Estimates for ideal, clean interfaces

When rhombohedral Sb2Te2Se(0001) deposited on rhombohedral B(10-11) is calculated with ML-r2SCAN+rVV10, the work of separation W_sep is 1.7 J/m2.
We ran ML-r2SCAN+rVV10 on RuAl(110) on CaTiO3(100) (orthorhombic perovskite structure) (remark: this method failed a lab check: a work of adhesion's change between two substrates) and found that its work of separation W_sep is 1.5 J/m2.
When Pm-3m FeNi3(100) on Fm-3m NbC(100) is calculated with ML-r2SCAN+rVV10, the work of separation W_sep is 3.5 J/m2.
When cubic ZrIr3(100) deposited on cubic ZrRh3(100) is calculated with ML-r2SCAN+rVV10, the work of separation W_sep is 6.6 J/m2.
When TaN(10-11) [P-6m2] deposited on tetragonal Mo2N(001) is calculated with ML-r2SCAN+rVV10, the work of separation W_sep is 4 J/m2.
When rhombohedral Ba2PCl(0001) deposited on orthorhombic AlO2H(100) is calculated with ML-r2SCAN+rVV10, the work of separation W_sep is 0.3 J/m2.
When orthorhombic NbB(010) deposited on orthorhombic Si2N2O(110) is calculated with ML-r2SCAN+rVV10 (remark: this method failed a lab check: work of separation), the work of separation W_sep is 2.9 J/m2.
When Pm-3m RbGeI3(100) on Pa-3 PtP2(100) is calculated with ML-r2SCAN+rVV10, the work of separation W_sep is 0.5 J/m2.
When orthorhombic Sr3As4(110) deposited on tetragonal Ga2Te5(121) is calculated with ML-r2SCAN+rVV10, the work of separation W_sep is 0.7 J/m2.
We ran ML-r2SCAN+rVV10 on orthorhombic Ag3Sn(001) deposited on trigonal CaMg2Bi2(10-11) (remark: this method failed a lab check: work of separation) and found that its work of separation W_sep is 0.7 J/m2.
When cubic ScSe(100) deposited on hexagonal PtSb(10-10) is calculated with ML-r2SCAN+rVV10, the work of separation W_sep is 1.1 J/m2.
We ran ML-r2SCAN+rVV10 on cubic YPt3(100) deposited on orthorhombic Bi2S3(100) (remark: this method failed a lab check: work of separation) and found that its work of separation W_sep is 1.6 J/m2.
We ran ML-r2SCAN+rVV10 on cubic SrTiO3(110) deposited on orthorhombic GdScO3(100) and found that its work of separation W_sep is 3 J/m2.
When cubic YPt3(110) deposited on monoclinic Cu6Sn5(100) is calculated with ML-r2SCAN+rVV10, the work of separation W_sep is 3.3 J/m2.
We ran ML-r2SCAN+rVV10 on Cmcm BaPd(010) on Fm-3m InTe(111) and found that its work of separation W_sep is 1.3 J/m2.
When tetragonal Cr5B3(112) deposited on orthorhombic ScGe(001) is calculated with ML-r2SCAN+rVV10, the work of separation W_sep is 3.2 J/m2.
When R-3m PtTe(0001) on P63/mmc Ti(0001) is calculated with ML-r2SCAN+rVV10, the work of separation W_sep is 2.5 J/m2.
We ran ML-r2SCAN+rVV10 on cubic GdSb(100) deposited on cubic LuPd(100) and found that its work of separation W_sep is 2.1 J/m2.
We ran ML-r2SCAN+rVV10 on hexagonal Hf5Al3N(10-10) deposited on orthorhombic P2O5(100) (remark: this method failed a lab check: work of separation) and found that its work of separation W_sep is 0.4 J/m2.
When tetragonal In(001) deposited on orthorhombic PtO2(110) is calculated with ML-r2SCAN+rVV10 (remark: this method failed a lab check: work of separation), the work of separation W_sep is 2.7 J/m2.
When orthorhombic Ir2Si(001) deposited on orthorhombic Pd3Te2(021) is calculated with ML-r2SCAN+rVV10, the work of separation W_sep is 2.6 J/m2.
We ran ML-r2SCAN+rVV10 on cubic Bi4Ge3O12(100) deposited on tetragonal CaWO4(001) and found that its work of separation W_sep is 1 J/m2.
When cubic NdSe(100) deposited on hexagonal Mg(10-11) is calculated with ML-r2SCAN+rVV10, the work of separation W_sep is 0.9 J/m2.
When tetragonal TiSb2(110) deposited on TiO2(100) [P4_2/mnm] is calculated with ML-r2SCAN+rVV10 (remark: this method failed a lab check: work of separation), the work of separation W_sep is 1.7 J/m2.
We ran ML-r2SCAN+rVV10 on cubic Li2Se(110) deposited on tetragonal SrO2(001) and found that its work of separation W_sep is 0.4 J/m2.
We ran ML-r2SCAN+rVV10 on cubic Ti3AlC(110) deposited on hexagonal AuSn(10-10) and found that its work of separation W_sep is 3.6 J/m2.
When cubic Li(110) deposited on orthorhombic BaPdS2(110) is calculated with ML-r2SCAN+rVV10 (remark: this method failed a lab check: work of separation), the work of separation W_sep is 1.7 J/m2.
When Sn(100) on ZrSi(111) (FeB structure) is calculated with ML-r2SCAN+rVV10 (remark: this method has passed no lab check, and failed one on pairs that react), the work of separation W_sep is 1.6 J/m2.
We ran ML-r2SCAN+rVV10 on P213 RhSi(110) on Pnnm InS(010) (remark: this method failed a lab check: work of separation) and found that its work of separation W_sep is 1.3 J/m2.
When cubic YPt2(110) deposited on cubic ErMg(110) is calculated with ML-r2SCAN+rVV10, the work of separation W_sep is 3.4 J/m2.
We ran ML-r2SCAN+rVV10 on P4/mbm Mo3B2(201) on P4/mmm CuAu(101) and found that its work of separation W_sep is 3.5 J/m2.
When hexagonal NbAu2(11-20) deposited on orthorhombic YGe3(010) is calculated with ML-r2SCAN+rVV10, the work of separation W_sep is 3.5 J/m2.